None of the values below was calculated or measured; each is a machine-learned estimate of what the named method would yield. Some random noise has been added.

This section concerns Ta$_2$O$_5$ (111) covered first with 3.0e14 atoms/cm² of hydrogen and then with In (101) (remark: this method failed a lab check: a work of adhesion's change between two substrates), whose relaxed separation work (lower of the values for leaving the impurity on the film or on the substrate) in ML-estimated r2SCAN+rVV10 is about 0.52 J m-2.
Modelling a native oxygen interstitial next to a copper dopant on a magnesium site in rock-salt magnesia with ML-estimated DFT-HSE06, one finds that the binding energy of the complex (positive = bound) for neutral defects is 0.5 eV.
Turning to a missing beryllium atom next to a sulfur atom occupying an oxygen lattice site (v_Be–S_O) in wurtzite beryllium oxide, the ML-estimated DFT-HSE06 binding energy of the complex (neutral defects, isolated defects minus complex) amounts to about 3.3 eV.
Method: ML-estimated DFT-HSE06; property: binding energy (positive if they attract) (between neutral defects); structure: Sn on Ti's site next to interstitial Pt in rutile TiO2 (P42/mnm); value: 0.32 eV.
The value we adopt for the ML-estimated DFT-r2SCAN relaxed separation work (lower of the values for leaving the impurity on the film or on the substrate) of a layer of Rh (111) on a substrate of Ta-terminated tungsten carbide-structured TaN (0001) with boron at 1.9 atoms per nm² sandwiched between them (remark: not checked against measurements) is 5.99 J m-2.
Using ML-estimated DFT-r2SCAN, we find that the bulk-to-interface segregation energy for an interface between WNi$_4$ and Si (001) containing substitutional germanium (remark: an idealized interface) is -0.1 eV.
The entry for the chromium interstitial placed at the Ru (hcp)-on-Si (111) interface (remark: an idealized interface) records the ML-estimated DFT-r2SCAN segregation energy (negative when the best interface site is more stable than a site inside the semiconductor) as -1.69 eV.
Checked the ML-estimated r2SCAN+rVV10 relaxed separation work for NiAl (110) on Al-terminated Ti$_2$AlC (0001) with 9.0 atoms of carbon per square nanometre between them (remark: this method has passed no lab check, and failed one on pairs that react) and got 2.2 J m-2.
With ML-estimated DFT-r2SCAN, the energy of segregation (dopant at the optimal interface site minus dopant in the semiconductor) for interstitial lithium where TaC (rock salt) meets Si (110) (remark: an idealized interface) is about -1.1 eV.
The value we adopt for the ML-estimated DFT-r2SCAN relaxed separation work (lower of the values for leaving the impurity on the film or on the substrate) of a film of NiAl (110) on ReB$_2$ (10-10) with 11.6 atoms/nm² of fluorine at the interface (remark: not checked against measurements) is 0.5 J m-2.
Q: What is the ML-estimated DFT-r2SCAN bulk-to-interface segregation energy for the YGa$_6$ (relaxed from COD 1523759)/Si (001) interface with the W_i defect (remark: an idealized interface)? A: about -1.7 eV.
With ML-estimated DFT-r2SCAN, the segregation energy per atom (most stable interface position minus a position inside the semiconductor) for the TiSi (FeB type)/SiGe (110) interface with beryllium occupying one Si site (remark: an idealized interface) is -1.3 eV.
With exchange and correlation described by ML-estimated DFT-HSE06, the binding energy of the complex (neutral pair from neutral constituents, energy released on pairing) for the cobalt interstitial adjacent to a substitutional manganese impurity at the titanium site in tetragonal TiSrO3 (I4/mcm) is 3.20 eV.
Question: For Ce (001) bonded to Ta$_2$C (01-12) with 2.7e14 hydrogen atoms per square centimetre in between (remark: not checked against measurements), what is the interfacial work of separation in ML-estimated DFT-r2SCAN? Answer: about 3.01 J m-2.
For the Rh (001)-on-PtCoO$_2$ (01-12) interface carrying 5.8e14 atoms/cm² of carbon (remark: this method has passed no lab check, and failed one on pairs that react), the work of separation (relaxed, with the impurity staying on whichever surface gives the lower energy) at the ML-estimated r2SCAN+rVV10 level of theory is 1.88 J m-2.
Here the work of separation (relaxed separated slabs minus the joined interface, per unit area, with the impurity on its preferred side) for an overlayer of Os (0001) on C54-structured TiSi$_2$ (010) with a sheet density of 1.4e15 boron atoms per cm² at the buried interface (remark: this method has passed no lab check, and failed one on pairs that react) is given by ML-estimated r2SCAN+rVV10 as 4.20 J m-2.
For an interface between HfIr$_3$ and SiGe (110) containing the Cu_i defect (remark: an idealized interface), we find the ML-estimated DFT-r2SCAN segregation energy to be -1.4 eV.
